This document contains no calculations or measurements, only machine-learned estimates of what each named method would give. Some random noise has been added.

Within the estimated r2SCAN+rVV10 approximation, the relaxed work of separation (impurity left on the energetically preferred surface) for the interface between Ir(111) and Fe2P-type Pd2Si(0001) containing 8.3 atoms/nm² of C (remark: this method has passed no lab check, and failed one on pairs that react) takes the value 2.8 J/m².
Checked the estimated HSE06 pair dissociation energy (energy needed to split the neutral pair into isolated neutral defects) for the first-neighbour pair formed by an extra Li atom between lattice sites and substitutional Y on the Hf site in monoclinic HfO2 and got 5.24 eV.
Turning to Na at an interstitial site sitting between the Lu3Si5 (AlB2 type with ordered vacancies) film and the Ge(001) surface (remark: an idealized interface), the estimated r2SCAN segregation energy per atom (most stable interface position minus a position inside the semiconductor) amounts to -1.1 eV.
Density functional theory with estimated r2SCAN puts the best-site segregation energy (interface minus semiconductor interior) for the Mo_i defect at the Si(110) face beneath a layer of V3Pd (remark: an idealized interface) at about -2.88 eV.
In the estimated r2SCAN description of Al on a host lattice site sitting between the amorphous PrYO3 film and the Ge(001) surface (remark: an idealized interface; a learned potential made the glass), the best-site segregation energy is -2.6 eV.
In estimated r2SCAN, the segregation energy (negative when the best interface site is more stable than a site inside the semiconductor) associated with the Li_i defect where CrGe (FeSi type) meets Si(111) (remark: an idealized interface) is -0.68 eV.
This section concerns Ni2Si (Co2Si type) on SiGe(110) with As occupying one Si site at the interface (remark: an idealized interface), whose bulk-to-interface transfer energy (dopant energy at the best interface site minus that in the semiconductor) in estimated r2SCAN is -0.8 eV.
Next is a layer of Cu(111) on a substrate of V2O5(001) (shcherbinaite structure) with Si at a dose of 1.3e15 cm^-2 sandwiched between them (remark: not checked against measurements), where estimated r2SCAN puts the relaxed work of separation (cost per unit area of detaching the film, with the impurity on the more favourable face) at 0.9 J/m².
What does estimated r2SCAN give for the interfacial dopant segregation energy of an interstitial N atom where Ta5B6 meets Si(110) (remark: an idealized interface)? -1.8 eV.
The estimated HSE06 result for the pairing energy (isolated neutral defects minus neutral pair, positive if bound) of the nearest-neighbour configuration of Re at a site normally held by In and one Na atom in an interstitial position in zinc-blende InP is about 0.07 eV.
For the work of adhesion (energy per area to part the interface into relaxed surfaces, leaving the impurity where the energy is lower) of the Ag(111)/HfSi(111) (FeB structure) interface after the addition of 10.4 atoms/nm² of C (remark: not checked against measurements), estimated r2SCAN yields about 0.7 J/m2.
In the estimated HSE06 description of the nearest-neighbour configuration of a single Ga atom replacing In and the F_P substitutional defect in zinc-blende InP (remark: all defects neutral), the pair binding energy is 0.1 eV.
Applied to the 1NN complex of substitutional Ca on the Mo site with Hf on the Mo sublattice in monolayer MoS2, estimated HSE06 gives the pair binding strength (energy by which the neutral pair lies below its separate neutral constituents) as 0.71 eV.
